In place of calculations or measurements, all entries below give a machine-learned model's estimate of what the named method would yield. Some random noise has been added.

Applied to the In(101)/Al-ended 211 MAX-type Ti2AlN(0001) interface after the addition of 5.8e14 atoms/cm² of O (remark: not checked against measurements), ML-predicted r2SCAN gives the relaxed separation energy per unit area as about 0.4 J/m².
ML-predicted r2SCAN puts the work of separation (relaxed, with the impurity staying on whichever surface gives the lower energy) for the Al(111)/B-ended aluminium diboride-type ZrB2(0001) stack with 0.56 ML of S between the layers (remark: not checked against measurements) at 0.4 J/m².
In this work, the separation energy per unit area (after relaxation, impurity kept on the side that minimizes the energy) for the interface between Ta(110) and rock salt-type MgO(110) containing 9.2 N atoms per square nanometre (remark: this method failed a lab check: a work of adhesion's change between two substrates) at the ML-predicted r2SCAN+rVV10 level is 1.9 J/m².
The value we adopt for the ML-predicted r2SCAN+rVV10 relaxed separation work (lower of the values for leaving the impurity on the film or on the substrate) of the TiN(001)/Ti-ended Ti3AlC2(0001) (312 MAX structure) junction incorporating O at 3.1 atoms per nm² (remark: this method has passed no lab check, and failed one on pairs that react) is 1.7 J/m².
For the film-substrate work of separation (including relaxation, with the impurity remaining on the surface where it is more stable) of the W(110)/HfN(110) (rock salt structure) junction incorporating S at a coverage of 1/3 ML (remark: not checked against measurements), ML-predicted r2SCAN yields 2.04 J/m2.
The value we adopt for the ML-predicted r2SCAN+rVV10 impurity-modified work of separation of the In(101)/V-ended VB2(0001) (aluminium diboride structure) stack with 1.29 ML of S between the layers (remark: this method has passed no lab check, and failed one on pairs that react) is 0.68 J/m2.
The ML-predicted r2SCAN value of the relaxed interfacial work of separation for Mo(110) on Sr-ended orthorhombic perovskite-type SrHfO3(101) with B at 12.1 atoms per nm² between them (remark: not checked against measurements) is 1.6 J/m2.
[ML-predicted r2SCAN] The interfacial work of separation for the interface between In(101) and rock salt-type NaF(001) containing 7.0 atoms of F per square nanometre (remark: not checked against measurements) is about 0.3 J/m².
Estimated relaxed work of separation (cost per unit area of detaching the film, with the impurity on the more favourable face) for the NiAl(110)/α-MoB-type WB(110) interface with a sheet density of 8.9e14 B atoms per cm² (remark: not checked against measurements) (ML-predicted r2SCAN): 2.9 J/m².
